## NaAuGa2O4 in P-6m2
ML-HSE06 hybrid DFT results
optical dielectric constant: 4.72

## LiCaAs in Pnma
ML-r²SCANh results
optical dielectric constant: 7.37

## Li6 O4 in P3m1
ML-r²SCAN+U and HSE06 results
optical dielectric constant: 2.69

## AgCrO$_{2}$ (silver chromite) in P2/c
ML-HSE06 hybrid DFT results
optical dielectric constant: 5.87

## ZnSnN2 in I-42d
ML-HSE06 hybrid DFT results
optical dielectric constant: 6.78

## Ra2Al2O5 in Imma
ML-HSE06 hybrid DFT results
optical dielectric constant: 3.49

## F12 Si1 Te2 in Pnnm
ML-HSE06 hybrid DFT results
optical dielectric constant: 2.15

## Cd3 I5 O1 in C2/m
ML-HSE06 hybrid DFT results
optical dielectric constant: 4.73

## Ba1 Mo1 Na1 O27 V9 in P-3m1
ML-r²SCAN+U and HSE06 results
optical dielectric constant: 4.31

## Ag2 Gd1 Hf4 O12 Y1 in P2/m
ML-HSE06, on the structure from r²SCAN results
HSE06 electronic dielectric constant: 4.29

## La2Co(SO4)2(TeO3)2 in P-1
ML-HSE06 hybrid DFT results
optical dielectric constant: 3.15

## Ba7CuCaSi12O15(CN2)6N8 in P1
ML-PBE0 results
optical dielectric constant: 3.08

## lead zirconium hafnium oxide Pb$_{2}$ZrHfO$_{6}$ in R3m
ML-r²SCANh results
optical dielectric constant: 5.32

## PbZrO$_{3}$ (lead zirconate) in Pbam
ML-r2SCAN meta-GGA results
optical dielectric constant: 5.63

## As1 Bi1 Ca2 O6 in Cmc2$_{1}$
ML-HSE06 hybrid DFT results
optical dielectric constant: 3.41

## Cs$_{2}$SeO$_{4}$ (cesium selenate) in C2/m
ML-r2SCAN meta-GGA results
optical dielectric constant: 2.51

## C$_{8}$H$_{19}$N$_{2}$O$_{2}$PS$_{2}$ in P-1
ML-HSE06 hybrid DFT results
optical dielectric constant: 2.67

## Ca1 Hf1 O7 Si2 in Cmcm
ML-r2SCAN meta-GGA results
clamped-ion permittivity ε$_{∞}$ computed with the r2SCAN functional: 3.04

## Be6 Mg1 S2 Te7 Zn2 in P2$_{1}$/c
ML-r2SCAN meta-GGA results
clamped-ion permittivity ε$_{∞}$ computed with the r2SCAN functional: 6.39

## indium tungsten oxide In$_{2}$WO$_{6}$ in P321
ML-r2SCAN meta-GGA results
clamped-ion permittivity ε$_{∞}$ computed with the r2SCAN functional: 4.81

## Al4 O12 Si3 in I4$_{1}$22
ML-r2SCAN meta-GGA results
clamped-ion permittivity ε$_{∞}$ computed with the r2SCAN functional: 2.83

## yttrium bismuth selenide Y$_{5}$BiSe$_{8}$ in I-4
ML-HSE06 hybrid DFT results
optical dielectric constant: 9.4

## FrSmS2 in R-3m
ML-HSE06 hybrid DFT results
optical dielectric constant: 4.64

## Y2Fe2O3S2 in P1
ML-HSE06 hybrid DFT results
optical dielectric constant: 5.17